Neural-network predictions for possibly hypothetical materials (not calculations):

Q: What does ML-r2SCAN+rVV10 with HSE06 band edges give for monolayer PtSe$_{2}$ supported on HfSiS (remark: this method failed a lab check)?
A: The n-type Schottky barrier is 0.76 eV.

Task: estimate the ML-r2SCAN+rVV10 with HSE06 band edges result for monolayer PdSe$_{2}$ supported on HfSiS (remark: this method failed a lab check).
Answer: n-type Schottky barrier 1.02 eV

Q: What does ML-r2SCAN+rVV10 with HSE06 band edges give for monolayer ZrSe$_{2}$ supported on Os(10$\bar{1}$0) (remark: this method failed a lab check)?
A: The n-type Schottky barrier is 0.43 eV.

Task: estimate the ML-r2SCAN+rVV10 with HSE06 band edges result for monolayer WSe$_{2}$ supported on NbS$_{2}$ (remark: this method failed a lab check).
Answer: n-type Schottky barrier 1.92 eV

Task: estimate the ML-r2SCAN+rVV10 with HSE06 band edges result for monolayer phosphorene supported on HfN(100) (remark: this method failed a lab check).
Answer: n-type Schottky barrier 0.20 eV

Q: What does ML-r2SCAN+rVV10 with HSE06 band edges give for monolayer SnS supported on Ru(11$\bar{2}$0) (remark: this method failed a lab check)?
A: The n-type Schottky barrier is 0.65 eV.

Q: What does ML-r2SCAN+rVV10 with HSE06 band edges give for monolayer InSe supported on AuIn$_{2}$(111) (remark: this method failed a lab check)?
A: The n-type Schottky barrier is 0.20 eV.

Task: estimate the ML-r2SCAN+rVV10 with HSE06 band edges result for monolayer BiOBr on Sn(101) (remark: this method failed a lab check).
Answer: n-type Schottky barrier -0.35 eV

Task: estimate the ML-r2SCAN+rVV10 with HSE06 band edges result for monolayer Bi$_{2}$Se$_{3}$ supported on ZrC(100) (remark: this method failed a lab check).
Answer: n-type Schottky barrier -0.85 eV

Q: What does ML-r2SCAN+rVV10 with HSE06 band edges give for monolayer ZrS$_{2}$ supported on Bi(0001) (remark: this method failed a lab check)?
A: The n-type Schottky barrier is 0.25 eV.

Q: What does ML-r2SCAN+rVV10 with HSE06 band edges give for monolayer SnSe$_{2}$ supported on WSi$_{2}$(110) (remark: this method failed a lab check)?
A: The n-type Schottky barrier is 0.11 eV.

Q: What does ML-r2SCAN+rVV10 with HSE06 band edges give for monolayer Sb$_{2}$Te$_{3}$ supported on Ta(100) (remark: this method failed a lab check)?
A: The n-type Schottky barrier is -0.02 eV.

Q: What does ML-r2SCAN+rVV10 with HSE06 band edges give for monolayer PtS2 on Co(10-10) (remark: this method failed a lab check)?
A: The n-type Schottky barrier is 1.31 eV.

Q: What does ML-r2SCAN+rVV10 with HSE06 band edges give for monolayer MoSSe (S side down) supported on MoSi$_{2}$(110) (remark: this method failed a lab check)?
A: The n-type Schottky barrier is 0.38 eV.

Task: estimate the ML-r2SCAN+rVV10 with HSE06 band edges result for monolayer MoSe$_{2}$ supported on Mg(10$\bar{1}$0) (remark: this method failed a lab check).
Answer: n-type Schottky barrier 0.50 eV

Task: estimate the ML-r2SCAN+rVV10 with HSE06 band edges result for monolayer arsenene supported on TiSe$_{2}$ (remark: this method failed a lab check).
Answer: n-type Schottky barrier 1.67 eV

Q: What does ML-r2SCAN+rVV10 with HSE06 band edges give for monolayer WSi$_{2}$N$_{4}$ supported on ZrSiSe (remark: this method failed a lab check)?
A: The n-type Schottky barrier is 1.98 eV.

Task: estimate the ML-r2SCAN+rVV10 with HSE06 band edges result for monolayer PtS$_{2}$ supported on TiSe$_{2}$ (remark: this method failed a lab check).
Answer: n-type Schottky barrier 1.18 eV

Task: estimate the ML-r2SCAN+rVV10 with HSE06 band edges result for monolayer WSi2N4 on Ni(110) (remark: this method failed a lab check).
Answer: n-type Schottky barrier 0.39 eV

Task: estimate the ML-r2SCAN+rVV10 with HSE06 band edges result for monolayer MoS$_{2}$ supported on Cd(0001) (remark: this method failed a lab check).
Answer: n-type Schottky barrier 0.23 eV

Task: estimate the ML-r2SCAN+rVV10 with HSE06 band edges result for monolayer GaSe supported on NiAl(110) (remark: this method failed a lab check).
Answer: n-type Schottky barrier 1.03 eV

Q: What does ML-r2SCAN+rVV10 with HSE06 band edges give for monolayer HfS$_{2}$ supported on RuAl(110) (remark: this method failed a lab check)?
A: The n-type Schottky barrier is 0.46 eV.

Task: estimate the ML-r2SCAN+rVV10 with HSE06 band edges result for monolayer BiOBr supported on PdBi$_{2}$ (remark: this method failed a lab check).
Answer: n-type Schottky barrier -0.44 eV

Q: What does ML-r2SCAN+rVV10 with HSE06 band edges give for monolayer phosphorene on PtTe2 (remark: this method failed a lab check)?
A: The n-type Schottky barrier is 0.53 eV.

Task: estimate the ML-r2SCAN+rVV10 with HSE06 band edges result for monolayer InSe supported on TiN(110) (remark: this method failed a lab check).
Answer: n-type Schottky barrier 0.64 eV

Task: estimate the ML-r2SCAN+rVV10 with HSE06 band edges result for monolayer MoSe$_{2}$ supported on NbSe$_{2}$ (remark: this method failed a lab check).
Answer: n-type Schottky barrier 1.63 eV

Task: estimate the ML-r2SCAN+rVV10 with HSE06 band edges result for monolayer α-In$_{2}$Se$_{3}$ (octahedral In down) supported on NbSe$_{2}$ (remark: this method failed a lab check).
Answer: n-type Schottky barrier 0.34 eV

Q: What does ML-r2SCAN+rVV10 with HSE06 band edges give for monolayer GaS supported on Al(111) (remark: this method failed a lab check)?
A: The n-type Schottky barrier is 0.62 eV.

Q: What does ML-r2SCAN+rVV10 with HSE06 band edges give for monolayer GeS on CoSi2(111) (remark: this method failed a lab check)?
A: The n-type Schottky barrier is 1.29 eV.

Q: What does ML-r2SCAN+rVV10 with HSE06 band edges give for monolayer MoSi2N4 on TiTe2 (remark: this method failed a lab check)?
A: The n-type Schottky barrier is 1.36 eV.

Q: What does ML-r2SCAN+rVV10 with HSE06 band edges give for monolayer MoS$_{2}$ supported on Pd(110) (remark: this method failed a lab check)?
A: The n-type Schottky barrier is 0.91 eV.

Q: What does ML-r2SCAN+rVV10 with HSE06 band edges give for monolayer GaTe supported on Zn(0001) (remark: this method failed a lab check)?
A: The n-type Schottky barrier is 0.61 eV.